Task: estimate the ML-r²SCAN and PBEsol+U result for V₄SiTe₄O₄ [P6₃/mmc].
Answer: elastic modulus c12 54 GPa

Task: estimate the ML-r²SCAN result for SrVAlO6 [P312].
Answer: band gap pressure coefficient -1 meV/GPa